Surrogate-model predictions

According to surrogate r2SCAN+rVV10, Pm-3m YZn(110) on R32 Ni3S2(10-11) has a work of separation of 2.5 J m-2.
At the surrogate r2SCAN+rVV10 level, the Ti3InN (100) [Pm-3m]/MgSb2O6 (100) [P42/mnm] interface (remark: this method failed a lab check: work of separation) shows a work of separation of 4.6 J m-2.
According to surrogate r2SCAN+rVV10, the NiAs (10-10) [P63/mmc]/Li2Se (111) [Fm-3m] interface (remark: this method failed a lab check: work of separation) has a work of separation of 0.4 J m-2.
At the surrogate r2SCAN+rVV10 level, the interface between Pd (001) and HfSi2 (101) (remark: this method has passed no lab check, and failed one on pairs that react) shows a work of separation of 4.4 J m-2.
At the surrogate r2SCAN+rVV10 level, the SrAs (10-10) [P-62m]/CaCl2 (100) [Pnnm] interface shows a work of separation of 0.8 J m-2.
According to surrogate r2SCAN+rVV10, the Au (100) [Fm-3m]/WB2 (10-12) [P63/mmc] interface has a work of separation of 3 J m-2.
At the surrogate r2SCAN+rVV10 level, Pm-3m HoRh(111) on P63/mcm Y5Si3(0001) shows a work of separation of 3.3 J m-2.
According to surrogate r2SCAN+rVV10, the VB (001) [Cmcm]/Ag2BaSnSe4 (010) [I222] interface (remark: this method failed a lab check: work of separation) has a work of separation of 1.9 J m-2.
At the surrogate r2SCAN+rVV10 level, the Re (10-10) [P63/mmc]/GaN (100) [F-43m] interface (remark: this method failed a lab check: work of separation) shows a work of separation of 5 J m-2.
According to surrogate r2SCAN+rVV10, the Fe (110) [Im-3m]/SrNbO3 (100) [Pnma] interface has a work of separation of 2.9 J m-2.
According to surrogate r2SCAN+rVV10, the YSi (010) [Cmcm]/NbIr (101) [P4/mmm] interface has a work of separation of 2.6 J m-2.
According to surrogate r2SCAN+rVV10, the Cr3C2 (100) [Pnma]/Au (100) [Fm-3m] interface has a work of separation of 3.3 J m-2.
According to surrogate r2SCAN+rVV10, the Cs (111) [Im-3m]/Bi2Te2Se (0001) [R-3m] interface (remark: this method failed a lab check: work of separation) has a work of separation of 0.6 J m-2.
According to surrogate r2SCAN+rVV10, the NbPd3 (112) [I4/mmm]/K2SO4 (100) [Pnma] interface (remark: this method failed a lab check: work of separation) has a work of separation of 0.4 J m-2.
According to surrogate r2SCAN+rVV10, the TiB (101) [Pnma]/Na (100) [Im-3m] interface has a work of separation of 1.5 J m-2.
According to surrogate r2SCAN+rVV10, Na(110) on TaN(11−20) (ε-TaN structure) (remark: this method has passed no lab check, and failed one on pairs that react) has a work of separation of 1.3 J m-2.
According to surrogate r2SCAN+rVV10, the VRh3 (111) [Pm-3m]/MgAg (111) [Pm-3m] interface has a work of separation of 3 J m-2.
At the surrogate r2SCAN+rVV10 level, the NiAl (110) [Pm-3m]/ZrW2 (110) [Fd-3m] interface shows a work of separation of 3.9 J m-2.
According to surrogate r2SCAN+rVV10, the Sc3InN (110) [Pm-3m]/TiO (001) [C2/m] interface has a work of separation of 2.4 J m-2.
According to surrogate r2SCAN+rVV10, the PtIn2 (110) [Fm-3m]/YF3 (010) [Pnma] interface (remark: this method failed a lab check: work of separation) has a work of separation of 0.3 J m-2.
At the surrogate r2SCAN+rVV10 level, the Li (111) [Im-3m]/NdGa2 (0001) [P6/mmm] interface shows a work of separation of 2 J m-2.
At the surrogate r2SCAN+rVV10 level, the ZrGe (001) [Pnma]/SrF2 (111) [Fm-3m] interface (remark: this method failed a lab check: work of separation) shows a work of separation of 0.9 J m-2.
At the surrogate r2SCAN+rVV10 level, the Ti2InN (0001) [P63/mmc]/K2PtS2 (001) [Immm] interface (remark: this method failed a lab check: work of separation) shows a work of separation of 0.5 J m-2.
At the surrogate r2SCAN+rVV10 level, Fd-3m LuIr2(100) on Pnma GeSe(001) (remark: this method failed a lab check: work of separation) shows a work of separation of 2.2 J m-2.